Crystal, Space group, System, Functional, Remark, Result
Zr2MnRh6, C2/m, (001) surface, ML-DFT (r2SCAN), -, work function 4.4 eV
Mn3FeP4O16, No. 2, -, ML-r2SCAN+U and HSE06, -, electronic permittivity 3.5
Pd(100)–1L-HfSe2 interface, -, -, ML-r2SCAN+rVV10 with HSE06 band edges, this method failed a lab check, electron barrier 0.4 eV
MnYSr2O5, No. 12, -, ML-r2SCAN+U, -, bulk modulus 116 GPa
solid solution of oxygen in cobalt at a temperature of 850 K, -, -, ML-DFT (r2SCAN), -, free energy of segregation to grain boundaries -1.0 eV
Sn3Co14Ga3, No. 123, (001) facet, ML-DFT (r2SCAN), -, surface energy 0.8 J/m²
Pt12Co5Pd, No. 65, -, ML-DFT (r2SCAN), -, energy of formation -0.1 eV per atom
VB(010)/NiB(010) stack, -, -, ML-r2SCAN+rVV10, this method failed a lab check, work of separation 4.6 J/m²
K4Hf5O12, P-3m1, "(01-11) surface, from the bulk band edges", ML-DFT (r2SCAN), -, ionization potential 4.9 eV
InPa3Pu3IBr17, No. 2, -, ML-hybrid DFT (HSE06), -, predicted band gap 1.1 eV
LuPO4(100)/NaYS2(0001), -, -, ML-r2SCAN+rVV10 with HSE06 band edges, -, valence offset (film less substrate) -4.7 eV
Ti(0001) on BeAl2O4(101) (olivine structure), -, -, ML-r2SCAN+rVV10, this method failed a lab check, work of separation 2.5 J/m²
BiAs3O9, No. 20, -, ML-DFT (r2SCAN), -, static permittivity 14
NiCoFeBa2F12, No. 9, "(010) facet, from the bulk band edges", ML-r2SCAN+U, -, ionization potential 7.5 eV
Ru3Sr5H16, No. 160, -, ML-DFT (r2SCAN), -, static permittivity 13
C16H16Cl4O6S2, No. 2, -, ML-r2SCAN+rVV10, -, mean electron mass 6 electron masses